# Values estimated by a neural network for real and hypothetical materials (not calculations)

| Formula | Space group | Case | Method | Energy to exchange two nearby atoms [eV] |
|---|---|---|---|---|
| LuWC2 | P63/mmc | W and Lu on each other's sites, charge: 0 | ML-r2SCAN | 3.40 |
| VCrRu | Amm2 | Ru/Cr site exchange, charge: 0 | ML-r2SCAN | -0.20 |
| Ca2Mn8PbSeO18 | Cm | Ca and Mn on each other's sites, charge: 0 | ML-r2SCAN+U | 1.47 |
| Zn₃Tb₂O₇ | Cmc2₁ | Zn/Tb site exchange, charge: 0 | ML-r2SCAN | 1.31 |
| Pd3Re | Pm-3m | Pd and Re on each other's sites, charge: 0 | ML-r2SCAN | -0.04 |
| Pd13Cu3 | Amm2 | Pd and Cu on each other's sites, charge: 0 | ML-r2SCAN | 0.07 |
| V₄GaC₂As | P6̄m2 | As/C site exchange, charge: 0 | ML-r2SCAN | 2.70 |
| Hf₂IrSi₂ | Immm | Si/Hf site exchange, charge: 0 | ML-r2SCAN | 4.28 |
| Ba₈AuIn₂ | C2/m | Ba/Au site exchange, charge: 0 | ML-r2SCAN | 1.47 |
| TaW₃ | Immm | Ta/W site exchange, charge: 0 | ML-r2SCAN | 0.05 |
| CuAu | P6₃/mmc | Au/Cu site exchange, charge: 0 | ML-r2SCAN | 0.40 |
| Pd8AuAl2 | C2/m | Pd and Au on each other's sites, charge: 0 | ML-r2SCAN | 0.18 |
| Mg2TaN2 | R-3m | Mg and Ta on each other's sites, charge: 0 | ML-r2SCAN | 1.29 |
| In₃SnSe₄ | Pm3̄m | In/Sn site exchange, charge: 0 | ML-r2SCAN | -0.06 |
| ZrTaP | Fmmm | Zr/Ta site exchange, charge: 0 | ML-r2SCAN | 0.56 |
| Ta5Pd3 | I4/mcm | Ta and Pd on each other's sites, charge: 0 | ML-r2SCAN | 0.98 |
| W₃NiC | Pm3̄m | Ni/W site exchange, charge: 0 | ML-r2SCAN | 1.67 |
| Co₂MoW | Pm3̄m | Co/W site exchange, charge: 0 | ML-r2SCAN | 0.58 |
| KLiBaMgP2 | Pmma | Ba and P on each other's sites, charge: 0 | ML-r2SCAN | 4.80 |
| Fe₂CaUF₈ | I4̄m2 | Ca/Fe site exchange, charge: 0 | ML-r2SCAN+U | 0.31 |
| CRuTe4 | P21/c | C and Ru on each other's sites, charge: 0 | ML-r2SCAN | 3.90 |
| VCoP₂ | P3̄m1 | V/P site exchange, charge: 0 | ML-r2SCAN | 4.57 |
| SrMo₂O₇ | Ama2 | Sr/Mo site exchange, charge: 0 | ML-r2SCAN | 5.02 |
| PdTe₂ (palladium ditelluride) | Cmcm | Te/Pd site exchange, charge: 0 | ML-r2SCAN | 1.77 |